A fitted model's guesses (not calculations).

Calculations on monoclinic Li₂Ti₃Br₈ [C2/m] (for T = 300 K) with ML-r2SCAN+U yield a cutoff frequency for 90% of the phonon heat transport of 86 cm^-1.
With ML-r²SCAN, we obtain for SrSe2O5 [Pbcn] (at 300 K) a cutoff frequency for 90% of the phonon heat transport of 186 cm^-1.
With ML-r2SCAN+rVV10, we obtain for tetragonal MgZnTe₂ [P-4m2] (for T = 300 K) a cutoff frequency for 90% of the phonon heat transport of 72.1 cm^-1.
Calculations on CsZnF3 [P63/mmc] (at 300 K) with ML-r²SCAN yield a cutoff frequency for 90% of the phonon heat transport of 169 cm^-1.
With ML-r2SCAN+U, we obtain for rhombohedral K₂Mn(SeS₃)₂ [R-3m] (for T = 300 K) a cutoff frequency for 90% of the phonon heat transport of 158 cm^-1.
With ML-r2SCAN+rVV10, we obtain for Mg9GaGeSb7 [P1] (at 300 K) a cutoff frequency for 90% of the phonon heat transport of 73.5 cm^-1.
With ML-r²SCAN, we obtain for Lu2W3O12 [Cm] (at 300 K) a cutoff frequency for 90% of the phonon heat transport of 164 cm^-1.
With ML-r²SCAN, we obtain for monoclinic La₄WSe₂O₇ [Cm] (for T = 300 K) a cutoff frequency for 90% of the phonon heat transport of 150 cm^-1.
With ML-r²SCAN, we obtain for Ba2Sr3Ca20Se25 [P-1] (at 300 K) a cutoff frequency for 90% of the phonon heat transport of 113 cm^-1.
With ML-r²SCAN, we obtain for MgAlGaC2 [Pm] (at 300 K) a cutoff frequency for 90% of the phonon heat transport of 267 cm^-1.
Calculations on orthorhombic Tl₂C₂O₄ [Pbam] (for T = 300 K) with ML-r2SCAN+rVV10 yield a cutoff frequency for 90% of the phonon heat transport of 143 cm^-1.
Calculations on GeSiSe3 [R-3] (at 300 K) with ML-r2SCAN+rVV10 yield a cutoff frequency for 90% of the phonon heat transport of 83 cm^-1.
With ML-r²SCAN, we obtain for La2OsO5 [P21/c] (at 300 K) a cutoff frequency for 90% of the phonon heat transport of 134 cm^-1.
Calculations on triclinic Sr₂InRuO₆ [P-1] (for T = 300 K) with ML-r²SCAN yield a cutoff frequency for 90% of the phonon heat transport of 235 cm^-1.
With ML-r²SCAN, we obtain for ilmenite-type KSbO₃ (for T = 300 K) a cutoff frequency for 90% of the phonon heat transport of 197 cm^-1.
With ML-r2SCAN+rVV10, we obtain for monoclinic LiY₂AgTe₄ [P2₁] (for T = 300 K) a cutoff frequency for 90% of the phonon heat transport of 80 cm^-1.
Calculations on monoclinic CeMg₂H₆C₃ClO₉ [P2₁/m] (for T = 300 K) with ML-r2SCAN+rVV10 yield a cutoff frequency for 90% of the phonon heat transport of 188 cm^-1.
With ML-r²SCAN, we obtain for Sc7BiB12O30 [C2/m] (at 300 K) a cutoff frequency for 90% of the phonon heat transport of 262 cm^-1.
Calculations on monoclinic Ba₁₀LiN₇ [P2] (for T = 300 K) with ML-r²SCAN yield a cutoff frequency for 90% of the phonon heat transport of 169 cm^-1.
With ML-r2SCAN+rVV10, we obtain for orthorhombic BaCaCdAs₂ [Cmc2₁] (for T = 300 K) a cutoff frequency for 90% of the phonon heat transport of 106 cm^-1.
With ML-r2SCAN+rVV10, we obtain for monoclinic Ba₈Cu₂Te₃Se₇ [Pm] (for T = 300 K) a cutoff frequency for 90% of the phonon heat transport of 73.7 cm^-1.
Calculations on rhombohedral Be₄Sn₃GeSb₄As₄ [R3m] (for T = 300 K) with ML-r2SCAN+rVV10 yield a cutoff frequency for 90% of the phonon heat transport of 96 cm^-1.
Calculations on hexagonal BiTeH [P6₃mc] (for T = 300 K) with ML-r2SCAN+rVV10 yield a cutoff frequency for 90% of the phonon heat transport of 71.5 cm^-1.
Calculations on monoclinic Sr₂TiTe₄ [P2₁/m] (for T = 300 K) with ML-r2SCAN+rVV10 yield a cutoff frequency for 90% of the phonon heat transport of 99 cm^-1.